Output of a DFT surrogate for materials that may not exist

According to ML-r2SCAN+U and HSE06, Li<sub>3</sub>In<sub>2</sub>RhO<sub>6</sub> (lithium indium rhodium oxide) (P2<sub>1</sub>/c, no. 14) has a static dielectric constant ε<sub>0</sub> of 17.8.
According to ML-DFT-r2SCAN, ordered Hf<sub>0.9375</sub>Zr<sub>0.0625</sub>O<sub>2</sub> (P1, no. 1) has a static dielectric constant ε<sub>0</sub> of 19.2.
According to ML-DFT-r2SCAN, Sr8BeZn4SiP10 (Pm) has a static dielectric constant ε<sub>0</sub> of 16.3.
According to ML-r2SCAN+U+rVV10 and HSE06, K<sub>9</sub>Mo<sub>4</sub>Br<sub>2</sub>Cl<sub>20</sub> (P2<sub>1</sub>/c, no. 14) has a static dielectric constant ε<sub>0</sub> of 5.76.
According to ML-PBEsol+U, Mg<sub>3</sub>MnAs<sub>2</sub>O<sub>9</sub> (P6<sub>3</sub>cm, no. 185) has a static dielectric constant ε<sub>0</sub> of 8.7.
According to ML-r2SCAN+U, with HSE06's ε∞, Li2W(PO4)2 (P21/c) has a static dielectric constant ε<sub>0</sub> of 7.2.
At the ML-r2SCAN and r2SCAN+rVV10 level, SrBaZnSbAs (Cmc2<sub>1</sub>, no. 36) shows a static dielectric constant ε<sub>0</sub> of 17.3.
At the ML-DFT-HSE06 level, CdZrTa<sub>2</sub>S<sub>8</sub> (cadmium zirconium tantalum sulfide) (C2/c, no. 15) shows a static dielectric constant ε<sub>0</sub> of 23.0.
At the ML-DFT-r2SCAN level, ordered Ba<sub>0.5</sub>Sr<sub>0.5</sub>La<sub>2</sub>BeO<sub>5</sub> (P2<sub>1</sub>, no. 4) shows a static dielectric constant ε<sub>0</sub> of 28.6.
At the ML-DFT-r2SCAN level, Ag2ZnSiSe4 (Pc) shows a static dielectric constant ε<sub>0</sub> of 9.5.
At the ML-DFT-r2SCAN level, Ag2ZnGeTe4 (I-42m) shows a static dielectric constant ε<sub>0</sub> of 14.5.
According to ML-DFT-r2SCAN, Al2GeTe (I-42d) has a static dielectric constant ε<sub>0</sub> of 12.4.
At the ML-DFT-r2SCAN level, TiBi<sub>2</sub>Sb<sub>2</sub>Se<sub>2</sub>O<sub>6</sub> (R-3m, no. 166) shows a static dielectric constant ε<sub>0</sub> of 92.
At the ML-r2SCAN+U and HSE06 level, MnVCr<sub>2</sub>InF<sub>13</sub> (P312, no. 149) shows a static dielectric constant ε<sub>0</sub> of 7.6.
At the ML-DFT-HSE06 level, CaTa2Nb2SnO12 (R3m) shows a static dielectric constant ε<sub>0</sub> of 98.
At the ML-r2SCAN and r2SCAN+rVV10 level, CaLaPS (R3m, no. 160) shows a static dielectric constant ε<sub>0</sub> of 19.3.